Estimates for ideal, clean interfaces

* tetragonal VNi3 (101) on top of NaCl-type LaBi (100): ML-r2SCAN+rVV10 W_sep 2.5 J/m2
* Pd (001)/Ta2Si (112) interface: ML-r2SCAN+rVV10 (remark: this method has passed no lab check, and failed one on pairs that react) W_sep 4.5 J/m2
* I4/mmm Pt2Si(101) on P4/nmm BaHfN2(001): ML-r2SCAN+rVV10 (remark: this method failed a lab check: work of separation) W_sep 1.2 J/m2
* tetragonal Nb4O5 (100) on top of tetragonal MnIr (101): ML-r2SCAN+rVV10 W_sep 3.2 J/m2
* P41212 Ti5Si4(001) on P-3m1 BaMg2Bi2(10-11): ML-r2SCAN+rVV10 (remark: this method failed a lab check: work of separation) W_sep 1.3 J/m2
* Ta (110)/PtSi (111) interface: ML-r2SCAN+rVV10 (remark: this method has passed no lab check, and failed one on pairs that react) W_sep 4 J/m2
* NiAl (110)/rutile-type GeO2 (100) interface: ML-r2SCAN+rVV10 (remark: this method failed a lab check: a work of adhesion's change between two substrates) W_sep 1 J/m2
* tetragonal TaMoN (001) on top of TiSi2 (021) [Cmcm]: ML-r2SCAN+rVV10 W_sep 1.6 J/m2
* trigonal PtSe2 (0001) on top of orthorhombic Ba2ZnAs2 (110): ML-r2SCAN+rVV10 (remark: this method failed a lab check: work of separation) W_sep 0.6 J/m2
* A15 Nb3Te (111) on top of trigonal Co2AlSi2 (0001): ML-r2SCAN+rVV10 W_sep 3.7 J/m2
* tetragonal Mo2N (001) on top of hexagonal MoTe2 (0001): ML-r2SCAN+rVV10 (remark: this method failed a lab check: work of separation) W_sep 1.2 J/m2
* cubic Li2Te (111) on top of PbFCl-type LaSF (001): ML-r2SCAN+rVV10 W_sep 0.5 J/m2
* Al (001)/C-terminated Ti3AlC (111) interface: ML-r2SCAN+rVV10 (remark: this method has passed no lab check, and failed one on pairs that react) W_sep 3.3 J/m2
* Ga(010) on Sn-ended Zr2SnC(0001) (211 MAX structure): ML-r2SCAN+rVV10 (remark: this method has passed no lab check, and failed one on pairs that react) W_sep 1.9 J/m2
* cubic HfW2 (100) on top of tetragonal CaMoO4 (001): ML-r2SCAN+rVV10 (remark: this method failed a lab check: work of separation) W_sep 2.8 J/m2
* cubic CuCl (110) on top of tetragonal HgCdTe2 (112) [zincblende (110)]: ML-r2SCAN+rVV10 W_sep 0.3 J/m2
* P6/mmm ScB2(10-11) on Fd-3m TiW(100) [bcc (100)]: ML-r2SCAN+rVV10 W_sep 3.7 J/m2
* body-centered cubic V (100) on top of cubic C (111): ML-r2SCAN+rVV10 (remark: this method failed a lab check: work of separation) W_sep 5.9 J/m2
* Cd (0001)/WSi2 (110) interface: ML-r2SCAN+rVV10 (remark: this method has passed no lab check, and failed one on pairs that react) W_sep 1.5 J/m2
* R3m InSe(0001) on P-3m1 Sm2O2S(0001): ML-r2SCAN+rVV10 W_sep 0.4 J/m2
* cubic LuRh2 (100) on top of tetragonal AgYTe2 (001): ML-r2SCAN+rVV10 (remark: this method failed a lab check: work of separation) W_sep 1.7 J/m2
* TiN (001)/Ta-terminated tungsten carbide-type TaN (10−11) interface: ML-r2SCAN+rVV10 (remark: this method has passed no lab check, and failed one on pairs that react) W_sep 2.7 J/m2
* cubic ErNiSb (110) on top of cubic GaSb (100): ML-r2SCAN+rVV10 W_sep 1.5 J/m2
* rhombohedral MoB2 (10-14) on top of orthorhombic SrCO3 (001): ML-r2SCAN+rVV10 (remark: this method failed a lab check: work of separation) W_sep 0.9 J/m2
* tetragonal Ca3BN3 (110) on top of β-TeO3 (01-12): ML-r2SCAN+rVV10 W_sep 2.8 J/m2
* monoclinic BiVO4 (11-1) on top of orthorhombic KAuO2 (001): ML-r2SCAN+rVV10 W_sep 0.4 J/m2
* Tl (0001)/corundum-type Ga2O3 (11−20) interface: ML-r2SCAN+rVV10 (remark: this method failed a lab check: a work of adhesion's change between two substrates) W_sep 0.7 J/m2
* Ag (001)/Li-terminated LiAlO2 (101) interface: ML-r2SCAN+rVV10 (remark: this method failed a lab check: a work of adhesion's change between two substrates) W_sep 0.5 J/m2
* tetragonal TiGa3 (112) on top of rhombohedral Y2C (0001): ML-r2SCAN+rVV10 W_sep 2.5 J/m2
* Co2Si-type Ni2Ge (001) on top of cubic ZnTe (110): ML-r2SCAN+rVV10 (remark: this method failed a lab check: work of separation) W_sep 1.6 J/m2
* cubic LaNi2 (111) on top of rhombohedral Bi3Se4 (0001): ML-r2SCAN+rVV10 W_sep 2.1 J/m2
* hexagonal Zn (0001) on top of cubic perovskite RbCaF3 (100): ML-r2SCAN+rVV10 (remark: this method failed a lab check: work of separation) W_sep 0.4 J/m2